# Surrogate-model predictions for known or invented materials (not calculations)

ML-DFT-r2SCAN run on ordered Mo0.75W0.25Ir2O6 (Pmm2), temperature: 300 finished: mean lattice thermal conductivity with one isotope of each element at 300 K by the Boltzmann equation in r2SCAN = 35 W/(m K)
ML-DFT-r2SCAN run on (101)-oriented ZrCrCuAs2S7 surface (P2) finished: surface energy = 0.29 J/m2
ML-r2SCAN+rVV10 with HSE06 band edges run on TiN(100) [Fm-3m]/InGaZnO4(11-20) [R3m] contact (remark: this method failed a lab check) finished: electron barrier = -0.16 eV
ML-r2SCAN+rVV10 with HSE06 band edges run on AlInAs2(001) [P-4m2] [zincblende (100)]/BaWO4(001) [I41/a] interface finished: valence offset (film less substrate) = 4.26 eV
ML-DFT-PBEsol run on SnAsO4 (C2/c), (100) surface finished: ionization potential = 6.49 eV
ML-DFT-r2SCAN run on LiBaF3 (barium lithium fluoride) (R3c) finished: hole mass = 6.5 m_e
ML-r2SCAN+rVV10 with HSE06 band edges run on Ca(111) [Fm-3m]/CaCO3(10-14) [R-3c] contact (remark: this method failed a lab check) finished: electron barrier = 1.42 eV
ML-DFT-r2SCAN run on Cs2LiPa2Se6 (C2/m) finished: static dielectric constant = 14.1